README: all listed values are machine-learned estimates of what the stated method would give and should not be cited as calculations or measurements. Some random noise has been added.

For the N_Si substitutional defect sitting between the Sc5Si3 film and the Si(111) surface (remark: an idealized interface), the segregation energy at the ML-r2SCAN level of theory is -3.1 eV.
For substitutional B where EuSi2 meets Si(110) (remark: an idealized interface), the segregation energy (final minus initial energy as the dopant leaves the semiconductor interior for the best interface site) at the ML-r2SCAN level of theory is -0.95 eV.
The ML-r2SCAN number for the segregation energy per atom (most stable interface position minus a position inside the semiconductor) of the Se-on-Si substitution at the buried interface of WIr (relaxed from COD 1523681)-covered SiGe(001) (remark: an idealized interface) is -2.3 eV.
ML-r2SCAN puts the best-site segregation energy for interstitial Cu at the interface of Si(001) with an overlayer of Sn (white tin) (remark: an idealized interface) at about -1.3 eV.
The value we adopt for the ML-r2SCAN energy of segregation (dopant at the optimal interface site minus dopant in the semiconductor) of the Li_i defect at the junction of Tm and SiGe(001) (remark: an idealized interface) is about -0.65 eV.
For a single Cu interstitial at the interface that Si(001) forms with Ca (fcc) (remark: an idealized interface), the ML-r2SCAN segregation energy per dopant atom is -1.6 eV.
According to ML-r2SCAN, the best-site segregation energy for Na at an interstitial site sitting between the TiSi2 (C54) film and the Ge(111) surface (remark: an idealized interface) equals about -1.24 eV.
